Approximate values: calculated results with some random noise added.

For a system consisting of a C(O)-Al(Zr) pair in monoclinic HfO4Zr (Pc, an ordered alloy), the approximate HSE E(3+/0) - E_VBM is about 3.18 eV.
For the E(+/-) - E_VBM of a C(i)-B(C) pair in 4H-CSi (remark: B_C–C_i(+1) has rearranged away from the named sites), approximate r²SCAN yields about 1.90 eV.
Note that the approximate HSE E(0/-) - E_VBM for a Pt(Si) center in Si-I is 0.91 eV.
This section concerns a Va(Si)-Va(O) pair in zircon-type O4SiZr (remark: v_O–v_Si can rearrange into a lower defect), whose E(2-/3-) - E_VBM in approximate r²SCAN is 4.82 eV.
